Within ML-r2SCAN meta-GGA, V<sub>Sc</sub> (q = 0) in Sc<sub>2</sub>FeGe (space group Fm-3m, no. 225) (in the scandium-rich limit) is found to have a net moment change of 0.57 Bohr magnetons.